Estimated by a model fitted to DFT

formula; space group; case; theory; result
monoclinic HfO2; P2_1/c; nearest-neighbor Ba(Hf)–Re(Hf) pair; surrogate HSE06; pairing energy ((Ba(Hf)–Re(Hf))^4- from Ba(Hf)^2- + Re(Hf)^2-, energy cost of separating the pair) -0.66 eV
β-Ga2O3; C2/m; Be on Ga's site next to C on Ga's site; ML-HSE06; pairing energy ((Be(Ga)–C(Ga))^+ from Be(Ga)^0 + C(Ga)^+, energy cost of separating the pair) 0.66 eV
alpha-Al2O3; -; nearest-neighbor Ba(Al)–S(O) pair; estimated HSE06; pairing energy ((Ba(Al)–S(O))^+ from Ba(Al)^- + S(O)^2+, energy cost of separating the pair) 2.67 eV
monoclinic ZrO2; -; nearest-neighbor Al(Zr)–Ba(Zr) pair; ML-HSE06; pairing energy (Fermi level in the middle of the gap, energy cost of separating the pair) 0.57 eV